Q: What does ML-r2SCAN with HSE06 band edges give for LaPt5 on a Ge(100) substrate (remark: this method failed a lab check)?
A: The electron barrier is 0.62 eV.

Q: What does ML-r2SCAN+rVV10 give for ML antimonene/Cu(110)?
A: The unrelaxed work of separation is 1.31 J/m².